Machine-learning estimates, not calculations

| Crystal | Functional | Remark | Work of separation [J/m²] |
|---|---|---|---|
| VH₂(110) [Fm3̄m]/Ca₂Ga₂O₅(010) [Ima2] | ML-estimated r2SCAN+rVV10 | this method failed a lab check: work of separation | 1.77 |
| Pm-3m PrB6(111) on I4/mmm WSi2(110) | ML-estimated r2SCAN+rVV10 | - | 2.41 |
| Fm-3m Pd(110) on P63/mmc Nb2AlC(10-10) | ML-estimated r2SCAN+rVV10 | - | 3.71 |
| BeO(112̄0) [P6₃mc]/Li₂AgSb(110) [F4̄3m] | ML-estimated r2SCAN+rVV10 | - | 0.57 |